A fitted model's guesses for known or invented materials.

1. Rh<sub>2</sub>O<sub>3</sub> (001) covered by HfB<sub>2</sub> (10-11): ML-r²SCAN+rVV10 with HSE06 band edges (remark: this method failed a lab check) hole barrier 1.43 eV
2. AlGaN<sub>2</sub> (010) [wurtzite (10-10)] covered by tetragonal MoO<sub>2</sub> (001): ML-r²SCAN+rVV10 with HSE06 band edges (remark: this method failed a lab check) hole barrier 2.16 eV
3. I4/mcm Ta2Si(211) on Pm-3m KTaO3(110): ML-r²SCAN+rVV10 with HSE06 band edges (remark: this method failed a lab check) hole barrier 3.64 eV
4. P63/mmc Tl(10-10) on Ima2 Ba2In2O5(100): ML-r²SCAN+rVV10 with HSE06 band edges (remark: this method failed a lab check) hole barrier 1.45 eV
5. P63/mmc Re(0001) on P-3m1 MgO2H2(0001): ML-r²SCAN+rVV10 with HSE06 band edges (remark: this method failed a lab check) hole barrier 2.22 eV
6. K<sub>2</sub>Se<sub>3</sub> (110) covered by PrMg (100): ML-r²SCAN+rVV10 with HSE06 band edges (remark: this method failed a lab check; 4f levels left out) hole barrier 0.97 eV
7. InPS<sub>4</sub> (100) covered by CuTe (001): ML-r²SCAN+rVV10 with HSE06 band edges (remark: this method failed a lab check) hole barrier 2.34 eV
8. Fd-3m HfMo2(111) on P63/m Ba4Ta2O9(0001): ML-r²SCAN+rVV10 with HSE06 band edges (remark: this method failed a lab check) hole barrier 4.08 eV
9. YPtSb (110) covered by PdCoO<sub>2</sub> (0001): ML-r²SCAN+rVV10 with HSE06 band edges (remark: this method failed a lab check) hole barrier -0.09 eV
10. LaNbO<sub>4</sub> (110) covered by Mo<sub>3</sub>Si (110): ML-r²SCAN+rVV10 with HSE06 band edges (remark: this method failed a lab check) hole barrier 4.09 eV
11. Pm-3n Mo3Ga(110) on Fm-3m Rb2Se(110): ML-r²SCAN+rVV10 with HSE06 band edges (remark: this method failed a lab check) hole barrier 2.49 eV
12. Te<sub>2</sub>O<sub>5</sub> (001) covered by Nb (110): ML-r²SCAN+rVV10 with HSE06 band edges (remark: this method failed a lab check) hole barrier 2.73 eV